Machine-learning estimates, not calculations

When a complex of interstitial iron and interstitial hydrogen in baddeleyite-type hafnia is calculated with surrogate DFT-HSE06, the binding energy (energy cost of separating the pair) for (Fe_i-H_i)²⁺ from Fe_i⁺ + H_i⁺ is -0.13 eV.